Surrogate-model predictions

A15 W(110)/Ta3Al2C(110); surrogate r2SCAN+rVV10; work of separation: 5.54 J/m²
Mo5Ge3(110)/BaAg5(0001); surrogate r2SCAN+rVV10; work of separation: 2.18 J/m²
V8N(110)/CuAu3(110); surrogate r2SCAN+rVV10; work of separation: 4.43 J/m²
LiTl(100)/CdSnAs2(110); surrogate r2SCAN+rVV10 (remark: this method failed a lab check: work of separation); work of separation: 1.24 J/m²
TaSe3(001)/CaCrO4(101); surrogate r2SCAN+rVV10 (remark: this method failed a lab check: work of separation); work of separation: 0.33 J/m²
W2C(010)/Cu2ZnSiTe4(110); surrogate r2SCAN+rVV10 (remark: this method failed a lab check: work of separation); work of separation: 1.89 J/m²
PrOBr(001)/CaTe(100); surrogate r2SCAN+rVV10; work of separation: 0.22 J/m²
MnPt(001)/hexagonal Co(10-11); surrogate r2SCAN+rVV10; work of separation: 4.44 J/m²
P6/mmm MgB2(10-11) on P-3m1 ThCu2P2(0001); surrogate r2SCAN+rVV10 (remark: this method failed a lab check: work of separation); work of separation: 1.48 J/m²
Cu2SnTe3(101)/Pt2Si3(0001); surrogate r2SCAN+rVV10; work of separation: 1.5 J/m²
Pm-3m ScRh3(100) on P-3m1 Er2O2Se(0001); surrogate r2SCAN+rVV10 (remark: this method failed a lab check: work of separation); work of separation: 1.98 J/m²
P4/mmm TiAl(001) on Pm-3m TmAu(100); surrogate r2SCAN+rVV10; work of separation: 3.49 J/m²
HfN(100)/HfO2(001) [Pbca]; surrogate r2SCAN+rVV10 (remark: this method failed a lab check: work of separation); work of separation: 2.1 J/m²
Ti2AlN(0001)/HfMo2(110); surrogate r2SCAN+rVV10; work of separation: 4.32 J/m²
Nb3Sn(100)/Y2Ti2O7(100); surrogate r2SCAN+rVV10 (remark: this method failed a lab check: work of separation); work of separation: 1.68 J/m²
SrSb2O6(10-11)/cubic HfO2(110); surrogate r2SCAN+rVV10; work of separation: 2.01 J/m²
V2C(110)/NdSe(100); surrogate r2SCAN+rVV10; work of separation: 2.45 J/m²
NaI(110)/ZnSe(110); surrogate r2SCAN+rVV10; work of separation: 0.26 J/m²
PtCoO2(11-20)/YPO4(110); surrogate r2SCAN+rVV10 (remark: this method failed a lab check: work of separation); work of separation: 1.02 J/m²
Ca2AsI(0001)/AlSb(111)A; surrogate r2SCAN+rVV10; work of separation: 0.57 J/m²
P-6m2 LiPd(10-10) on R-3m MgCN2(01-12); surrogate r2SCAN+rVV10 (remark: this method failed a lab check: work of separation); work of separation: 0.78 J/m²
TaN(11-20) [P-62m]/triclinic HfZrO4(110) [baddeleyite (110)]; surrogate r2SCAN+rVV10 (remark: this method failed a lab check: work of separation); work of separation: 1.33 J/m²
P42/mnm MoO2(001) on P4/mmm MnGa(001); surrogate r2SCAN+rVV10; work of separation: 2.7 J/m²
NbAu2(10-10)/LaCuOS(101); surrogate r2SCAN+rVV10 (remark: this method failed a lab check: work of separation); work of separation: 2.57 J/m²
TiSb2(110)/hexagonal Co(0001); surrogate r2SCAN+rVV10; work of separation: 2.93 J/m²
Ta(110)–K-terminated KMgF3(001) interface; surrogate r2SCAN+rVV10 (remark: this method failed a lab check: a work of adhesion's change between two substrates); work of separation: 0.44 J/m²
Rb2ZnCl4(001)/MgMoN2(10-12); surrogate r2SCAN+rVV10; work of separation: 0.37 J/m²
P6/mmm YCu5(0001) on I4/mmm TiAl3(101); surrogate r2SCAN+rVV10; work of separation: 3.27 J/m²
Ir(110)/V3Ge(110); surrogate r2SCAN+rVV10; work of separation: 7.6 J/m²
TaIr3(111)/SrPd2(111); surrogate r2SCAN+rVV10; work of separation: 2.99 J/m²
Mo2GaC(10-12)/Cr(100); surrogate r2SCAN+rVV10; work of separation: 4.05 J/m²
CuAl2(101)/HfGe2(001); surrogate r2SCAN+rVV10; work of separation: 2 J/m²